Calculated results with some random noise added

Calculations on a nearest-neighbor Y(Hf)–Si(Hf) pair in HfO₂ (Pca2₁, #29) with approximate HSE06 (remark: the host may rearrange around Si_Hf–Y_Hf(+1)) yield a binding energy (positive if they attract) (Si_Hf(+1) + Y_Hf(0) → Si_Hf–Y_Hf(+1)) of 0.17 eV.
With approximate HSE06, we obtain for N migration by the vacancy mechanism in SiC (F-43m) (3C, on Si's site, paired with a vacancy of Si, charge -1, unpaired electrons: 2) a migration barrier (in all three dimensions) of 5.51 eV.
With approximate HSE06, we obtain for a nearest-neighbor Si(Al)–C(Al) pair in α-Al₂O₃ (remark: the host may rearrange around C_Al(-2)) a binding energy (positive if they attract) (C_Al(-2) + Si_Al(+1) → C_Al–Si_Al(-1)) of 1.56 eV.